Learned estimates of DFT results for materials that may not exist (not calculations).

* a-Ge₀.₁₂As₀.₂₃Te₀.₁₉Se₀.₄₆: ML-HSE06 hybrid DFT (remark: a learned potential made the glass) predicted E_gap (excl. tail states) 1.9 eV
* SrCu2 in I41/amd: ML-r2SCAN meta-GGA ΔHf 0.0 eV/atom
* MoNb₁₄Al in Cmmm: ML-r2SCAN meta-GGA bulk modulus B0 177 GPa
* Ho₃Ni₄Ga₄ in Immm, (110) facet: ML-r2SCAN meta-GGA WF 3.4 eV
* two-layer LuSbS₄ slab: ML-r2SCAN+rVV10 (remark: this method failed a lab check) separation work 0.26 J m⁻²
* Hf₃SiO₂(AsO₄)₄ in Cm, neutral point defect v_O, O-rich: ML-r2SCAN meta-GGA formation energy E_f 2.1 eV
* VCoPt2 in P4/mmm, (001) surface: ML-r2SCAN meta-GGA r2SCAN Ead(CH₃) 0.3 eV
* ScVRh₂ in P4/mmm, (212) facet: ML-r2SCAN meta-GGA surface formation energy 1.9 J m⁻²
* Ba₆Sr₄Mg₃Ni₂W₅O₃₀ in Ibca: ML-r2SCAN meta-GGA shear modulus 78 GPa
* Ba₁₂SbAs₇Pd₄ in P1̄: ML-HSE06 hybrid DFT predicted band gap 0.9 eV
* K₂CuVSe₂S₂ in P1̄, (11̄0) facet, from the bulk band edges: ML-HSE06 hybrid DFT valence band maximum below the vacuum level 5.0 eV
* amorphous S55Y29Al16 oxide: ML-HSE06 hybrid DFT (remark: a learned potential made the glass) predicted electronic gap counting tail states 5.8 eV
* monoclinic CuAl(101̄) grown on orthorhombic Zn₂SnO₄(001) [spinel (100)]: ML-r2SCAN+rVV10 (remark: this method failed a lab check) interface separation energy 2.3 J m⁻²
* Cu₈Sr₄TeSe₄S₇ in P1: ML-r2SCAN meta-GGA r2SCAN electronic dielectric constant 10
* Sr4PdTl3 in P4/mmm, Pd and Tl on each other's sites, charge: 0: ML-r2SCAN meta-GGA swap energy ΔE_swap for two nearby atoms 0.5 eV
* LiZn₈GaSe₂S₈ in P2₁: ML-r2SCAN+rVV10 bulk modulus B0 71 GPa
* single-layer PdS₂ contacted by NbN(100): ML-r2SCAN+rVV10 rigid work of separation 2.5 J m⁻²
* In₄GeO₄ in Pa3̄, (111) facet: ML-r2SCAN meta-GGA valence band maximum below the vacuum level 5.4 eV
* Tm3Pd2Ga9 in Immm: ML-r2SCAN meta-GGA bulk modulus B0 100 GPa
* K₈H₃Br₄Cl in R3̄m: ML-r2SCAN+rVV10 effective mass of a hole (m*h) 17 m₀
* TiCo₆Al₅ in Cmmm: ML-r2SCAN meta-GGA ΔHf -0.5 eV/atom
* AlAs₁₋ₓSbₓ (x = 0.8125)–InₓAl₁₋ₓSb (x = 0.125) heterointerface (substrate: GaSb(001)): ML-HSE06 with spin–orbit coupling (remark: this method failed a lab check) band offset VBM(AlAs₀.₁₈₇₅Sb₀.₈₁₂₅) − VBM(In₀.₁₂₅Al₀.₈₇₅Sb) -0.2 eV
* single-layer WSSe (Se side down) contacted by PdBi₂: ML-r2SCAN+rVV10 with HSE06 band edges (remark: this method failed a lab check) Schottky barrier Φn 0.7 eV
* SrFeO₃ in Pm3̄m: ML-r2SCAN, quasi-harmonic to first order r²SCAN orientation-averaged coefficient of linear thermal expansion at 300 K 15 10⁻⁶/K